Rough figures, taken from calculations and perturbed at random.

For the S_O–Mg_Zn center in ZnO, the approximate DFT-HSE06 pair binding energy (neutral pair from neutral constituents, energy cost of separating the pair) is -0.6 eV.
Turning to the Va_O–Va_O center in C-type Sc₂O₃, the approximate DFT-HSE06 pair binding energy (neutral pair from neutral constituents, energy cost of separating the pair) amounts to -0.05 eV.
This section concerns the Sr_La–Si_La center in A-La₂O₃, whose pair binding energy (neutral pair from neutral constituents, energy cost of separating the pair) in approximate DFT-HSE06 is about 4.54 eV.
In approximate DFT-HSE06, the pair binding energy (neutral pair from neutral constituents, energy cost of separating the pair) associated with the Al_Hf–Al_Hf center in monoclinic HfO₂ (#14) is about 2.27 eV.
The pair binding energy (neutral pair from neutral constituents, energy cost of separating the pair) that approximate DFT-HSE06 assigns to Zr on Si's site next to Zr on Si's site in alpha-quartz SiO2 (P3221) is -0.4 eV.
Turning to C on O's site next to interstitial Cu in α-Al2O3 (R-3c) (remark: a level of C_O–Cu_i may be missing), the approximate DFT-HSE06 pair binding energy (neutral pair from neutral constituents, energy cost of separating the pair) amounts to 5.77 eV.
Note that the approximate DFT-HSE06 pair binding energy (neutral pair from neutral constituents, energy cost of separating the pair) for the Hᵢ–In_Ga center in GaN is 0.20 eV.
Approximate DFT-HSE06 | the Zr_Al–Mg_Al center in alpha-Al₂O₃ | pair binding energy (neutral pair from neutral constituents, energy cost of separating the pair) | 6.09 eV
If you need the pair binding energy (neutral pair from neutral constituents, energy cost of separating the pair) for the Hᵢ–Te_As center in GaAs, approximate DFT-HSE06 gives 2.03 eV.
With exchange and correlation described by approximate DFT-HSE06, the pair binding energy (neutral pair from neutral constituents, energy cost of separating the pair) for the Nᵢ–Te_Si center in Si is about 1.02 eV.
If approximate DFT-HSE06 is used for the Sr_Zr–Sr_Zr center in m-ZrO₂ (remark: the host may rearrange around Sr_Zr–Sr_Zr(0); the host may rearrange around Sr_Zr(0)), the resulting pair binding energy (neutral pair from neutral constituents, energy cost of separating the pair) is about 1.52 eV.
Within the approximate DFT-HSE06 approximation, the pair binding energy (neutral pair from neutral constituents, energy cost of separating the pair) for B on Si's site next to Be on Si's site in 4H-SiC (P63mc) takes the value 0.7 eV.
For the Fᵢ–Ti_Si center in 4H-SiC, the approximate DFT-HSE06 pair binding energy (neutral pair from neutral constituents, energy cost of separating the pair) is about 0.65 eV.
